Surrogate-model predictions

| Formula | Functional | Remark | Ideal work of separation (W_sep) [J m⁻²] |
|---|---|---|---|
| WB(001) grown on IrO2(100) | estimated r²SCAN+rVV10 | - | 3.13 |
| Ba2HfS4(001) grown on GeAsSe(001) | estimated r²SCAN+rVV10 | - | 0.32 |
| P6/mmm YSi2(10-11) on C2/m Al2O3(100) | estimated r²SCAN+rVV10 | this method failed a lab check: work of separation | 0.34 |
| P63/mmc Dy(10-10) on P21/m MoTe2(001) | estimated r²SCAN+rVV10 | - | 1.73 |
| CaF2(111) grown on cubic GaN(111)B | estimated r²SCAN+rVV10 | - | 1.17 |
| Pnma Pt3Ge2(001) on R-3m Cs2O(0001) | estimated r²SCAN+rVV10 | this method failed a lab check: work of separation | 0.53 |
| P43212 ZnP2(001) on C2/c LuNbO4(010) | estimated r²SCAN+rVV10 | - | 0.78 |
| Pmn21 WTe2(001) on I41/a SrAu2O4(100) | estimated r²SCAN+rVV10 | this method failed a lab check: work of separation | 0.68 |
| Y2C3(100) grown on Co2AlSi2(01-11) | estimated r²SCAN+rVV10 | - | 2.33 |
| P63/mmc YCuO2(11-22) on I-4 ZnGa2Te4(100) | estimated r²SCAN+rVV10 | - | 1 |
| I4/m Ba2CaWO6(110) on F-43m GaAs(110) | estimated r²SCAN+rVV10 | - | 0.82 |
| Cu(111) grown on K2PtCl4(111) | estimated r²SCAN+rVV10 | this method failed a lab check: work of separation | 0.42 |